Surrogate-model predictions for possibly hypothetical materials (not calculations):

ML-r²SCAN gives O9S2Sb2 (space group P41212) a low-frequency dielectric constant of 18.7.
ML-r²SCAN gives Cu2GaInS4 (space group I-4) a low-frequency dielectric constant of 10.4.